# Approximate values from a learned model for materials that may not exist (not first-principles results)

When amorphous strontium silicon oxynitride (Si/(Sr+Si) = 0.49, N/(N+O) = 0.14) is calculated with ML-r²SCAN (remark: a learned potential made the glass), the formation energy is -2.9 eV/atom.
When cubic LaLuMgAl (F-43m, No. 216) is calculated with ML-HSE06, the estimated energy gap is 0.0 eV.
When hexagonal Fe6PtInN (P-6, No. 174) is calculated with ML-PBEsol, the shear modulus is 67 GPa.
We ran ML-r2SCAN+rVV10 on orthorhombic Ga5Fe4Sb2P3Se3 (Pmm2, No. 25) and found that its shear modulus is 49 GPa.
When monoclinic Sr2CaSnSe4 (P2/m, No. 10) is calculated with ML-r2SCAN+rVV10 (remark: without LO-TO splitting), the highest Γ-point phonon frequency is 199 1/cm.
When tetragonal Mn2Se6Cu (P42/mnm, No. 136) is calculated with ML-r2SCAN+rVV10, the estimated energy gap is 0.0 eV.
When TaPd3 on diamond(111) is calculated with ML-r²SCAN, the specific interface energy γi is 3.8 J/m^2.
We ran ML-HSE06 on CsLuP2O7 (Immm) and found that its estimated energy gap is 6.8 eV.